# Estimates from a network trained on simulations for real and hypothetical materials

ML-r²SCAN+rVV10 with HSE06 band edges run on P4bm Ba2TiSi2O8(100) deposited on P4mm BaTiO3(110) finished: valence band offset Ev(Ba2TiSi2O8) − Ev(BaTiO3) = -1.17 eV
ML-r²SCAN+rVV10 with HSE06 band edges run on I4/mmm Ba4Sb2O(001) deposited on P63mc ZnO(10-10) finished: valence band offset Ev(Ba4Sb2O) − Ev(ZnO) = 2.56 eV
ML-r²SCAN+rVV10 with HSE06 band edges run on R-3m Th3N4(0001) deposited on P63/mmc WS2(0001) finished: valence band offset Ev(Th3N4) − Ev(WS2) = 0.54 eV
ML-r²SCAN+rVV10 with HSE06 band edges run on Pm-3m BaZrO3(100) deposited on Ibam SiSe2(110) finished: valence band offset Ev(BaZrO3) − Ev(SiSe2) = 0.36 eV
ML-r²SCAN+rVV10 with HSE06 band edges run on I41/amd ThSiO4(100) deposited on Fm-3m SrSe(100) finished: valence band offset Ev(ThSiO4) − Ev(SrSe) = -2.86 eV
ML-r²SCAN+rVV10 with HSE06 band edges run on Pnma SrTa2O6(101) deposited on R-3m Ba3Nb2O8(01-12) finished: valence band offset Ev(SrTa2O6) − Ev(Ba3Nb2O8) = 0.38 eV
ML-r²SCAN+rVV10 with HSE06 band edges run on Pm-3m BaZrO3(110) deposited on Imma SiB3(100) finished: valence band offset Ev(BaZrO3) − Ev(SiB3) = -2.76 eV
ML-r²SCAN+rVV10 with HSE06 band edges run on C2/m MgMoO4(110) on Pm-3m RbCaF3(110), fit 3 finished: valence band offset Ev(MgMoO4) − Ev(RbCaF3) = 1.80 eV
ML-r²SCAN+rVV10 with HSE06 band edges run on P42/mnm MnF2(100) deposited on Fm-3m LiI(111), lattice match 2 finished: valence band offset Ev(MnF2) − Ev(LiI) = -1.66 eV
ML-r²SCAN+rVV10 with HSE06 band edges run on I41/a BaAu2O4(100) on P42/mnm SnO2(100) finished: valence band offset Ev(BaAu2O4) − Ev(SnO2) = 1.26 eV
ML-r²SCAN+rVV10 with HSE06 band edges run on P-3m1 SnS2(0001) deposited on P-3m1 CaZn2P2(0001) finished: valence band offset Ev(SnS2) − Ev(CaZn2P2) = -1.95 eV
ML-r²SCAN+rVV10 with HSE06 band edges run on P-4m2 InGaAs2(100) [zincblende (110)] deposited on Pbcm CaNb2O4(010) finished: valence band offset Ev(InGaAs2) − Ev(CaNb2O4) = -0.64 eV
ML-r²SCAN+rVV10 with HSE06 band edges run on Imma Zn2SnO4(101) [spinel (111)] deposited on R-3m RbSmO2(0001) (remark: 4f levels left out) finished: valence band offset Ev(Zn2SnO4) − Ev(RbSmO2) = -0.59 eV
ML-r²SCAN+rVV10 with HSE06 band edges run on Pbca HfO2(010) deposited on I4/mmm Nd2O2Te(101) (remark: 4f levels left out) finished: valence band offset Ev(HfO2) − Ev(Nd2O2Te) = -3.56 eV
ML-r²SCAN+rVV10 with HSE06 band edges run on P41212 SiO2(100) deposited on F-43m CuBr(110) finished: valence band offset Ev(SiO2) − Ev(CuBr) = -3.30 eV
ML-r²SCAN+rVV10 with HSE06 band edges run on F-43m BN(100) deposited on F-43m CdTe(110) finished: valence band offset Ev(BN) − Ev(CdTe) = -1.33 eV
ML-r²SCAN+rVV10 with HSE06 band edges run on P63mc ZnS(10-10) [4H polytype] on P42/ncm AuI(001) finished: valence band offset Ev(ZnS) − Ev(AuI) = -1.23 eV
ML-r²SCAN+rVV10 with HSE06 band edges run on Pbam Ca2SnO4(101) deposited on P2/c ZnWO4(110), lattice match 4 finished: valence band offset Ev(Ca2SnO4) − Ev(ZnWO4) = 0.75 eV
ML-r²SCAN+rVV10 with HSE06 band edges run on C2/m MgV2O6(10-1) deposited on F-43m InSb(100) finished: valence band offset Ev(MgV2O6) − Ev(InSb) = -3.72 eV
ML-r²SCAN+rVV10 with HSE06 band edges run on P-3m1 La2O3(0001) deposited on I-4 Cu2ZnSnS4(001), lattice match 3 finished: valence band offset Ev(La2O3) − Ev(Cu2ZnSnS4) = -1.84 eV
ML-r²SCAN+rVV10 with HSE06 band edges run on I4/mmm Li2CN2(100) on P63/mmc WS2(0001) finished: valence band offset Ev(Li2CN2) − Ev(WS2) = -0.16 eV
ML-r²SCAN+rVV10 with HSE06 band edges run on P3121 AlPO4(0001) on R-3m CdCN2(11-20) finished: valence band offset Ev(AlPO4) − Ev(CdCN2) = -2.39 eV
ML-r²SCAN+rVV10 with HSE06 band edges run on F-43m CdTe(110) deposited on Ibam Na3AgO2(001) finished: valence band offset Ev(CdTe) − Ev(Na3AgO2) = -0.54 eV
ML-r²SCAN+rVV10 with HSE06 band edges run on Fm-3m Na2O(110) deposited on P-4m2 InGaAs2(100) [zincblende (110)] finished: valence band offset Ev(Na2O) − Ev(InGaAs2) = -2.76 eV
ML-r²SCAN+rVV10 with HSE06 band edges run on R-3m KYS2(10-14) deposited on F-43m ZnS(110) finished: valence band offset Ev(KYS2) − Ev(ZnS) = -0.05 eV
ML-r²SCAN+rVV10 with HSE06 band edges run on Pnma LaFeO3(110) deposited on I4/mmm K2HgO2(001) finished: valence band offset Ev(LaFeO3) − Ev(K2HgO2) = 0.20 eV
ML-r²SCAN+rVV10 with HSE06 band edges run on Pnma YF3(010) deposited on Fm-3m LuN(100) finished: valence band offset Ev(YF3) − Ev(LuN) = -6.72 eV
ML-r²SCAN+rVV10 with HSE06 band edges run on F-43m SiC(100) deposited on 4H SiC(11-20) finished: valence band offset Ev(film) − Ev(substrate) = 0.00 eV
ML-r²SCAN+rVV10 with HSE06 band edges run on P-3m1 La2O3(0001) deposited on F-43m TbNiSb(100) (remark: 4f levels left out) finished: valence band offset Ev(La2O3) − Ev(TbNiSb) = -3.52 eV
ML-r²SCAN+rVV10 with HSE06 band edges run on I4/mmm Ca4As2O(001) on Pmn21 Cu2MgSiSe4(010) finished: valence band offset Ev(Ca4As2O) − Ev(Cu2MgSiSe4) = 0.89 eV
ML-r²SCAN+rVV10 with HSE06 band edges run on P-3m1 Ho2O2Se(0001) deposited on Pm-3m RbCaF3(100) (remark: 4f levels left out) finished: valence band offset Ev(Ho2O2Se) − Ev(RbCaF3) = 5.22 eV
ML-r²SCAN+rVV10 with HSE06 band edges run on R-3m BaGeF6(11-20) deposited on P63/mmc MoTe2(0001), lattice match 2 finished: valence band offset Ev(BaGeF6) − Ev(MoTe2) = -5.51 eV